NaLaTa2O7 [Imma] | ML-r2SCAN | ε_elec from r2SCAN 4.49
Fe3B7O14 [Cc] | ML-r2SCAN+U and HSE06 | optical dielectric constant 3.23
Ta9VO25 [I-4] | ML-HSE06 | optical dielectric constant 4.41
Na3VCd2Co2O8 [Pmmn] | ML-HSE06 | optical dielectric constant 3.89
RbNaSe2O7 [P-1] | ML-r2SCAN | ε_elec from r2SCAN 2.46
KSc4AgHgGe3Te12 [P1] | ML-r2SCAN | ε_elec from r2SCAN 10.5
Mn3Cr2Si3S12 [P21] | ML-r2SCAN+U and HSE06 | optical dielectric constant 6.22
W2MoO7 [P1] | ML-HSE06 | optical dielectric constant 9.0
Rb2Sb4Te6S19 [Pna21] | ML-r2SCAN and r2SCAN+rVV10 | optical dielectric constant 8.2
Mg2Si5O12 [P2/c] | ML-r2SCAN | optical dielectric constant 2.39
KSb2Te4 [P-1] | ML-r2SCAN | ε_elec from r2SCAN 13.3
Sc3Cd3Fe2WSe6O24 [R-3c] | ML-HSE06 | optical dielectric constant 3.84
BaAc4Hf2P2N10 [Cmcm] | ML-HSE06 | optical dielectric constant 6.80
YMgTiN3 [Pnma] | ML-HSE06 | optical dielectric constant 6.60
PbBi2Po4 [R-3m] | ML-HSE06 | optical dielectric constant 31.6
NaLaTeSe [P3m1] | ML-r2SCAN | ε_elec from r2SCAN 5.61
RaMgAl2AsPS2 [P-1] | ML-r2SCAN | ε_elec from r2SCAN 5.78
Ca2MgTeO6 [P21/c] | ML-r2SCAN | optical dielectric constant 3.45
Rb4CdI6 [P4/mnc] | ML-HSE06 | optical dielectric constant 3.24
N8H20Br2TiO6 [P-1] | ML-r2SCAN+rVV10 and HSE06 | optical dielectric constant 2.74
Rb4Hf2Ti2Te5O5 [P-1] | ML-HSE06 | optical dielectric constant 5.40
Ge3TiO8 [P1] | ML-HSE06, on the structure from r2SCAN | high-frequency dielectric constant (HSE06) 3.08
Ba4CdTe5 [R-3m] | ML-HSE06 | optical dielectric constant 6.15
Rh2C4O11 [P-1] | ML-r2SCAN and r2SCAN+rVV10 | optical dielectric constant 4.35